a CaSiO₃(001) slab (C2/m) (from the bulk band edges) was studied in ML-HSE06, where its conduction band minimum below the vacuum level equals 0.63 eV.
Within ML-r²SCAN, a Rb₄Au₆Se₃S₂(101̄0) slab (P31m) (from the bulk band edges) is found to have a conduction band minimum below the vacuum level of 2.24 eV.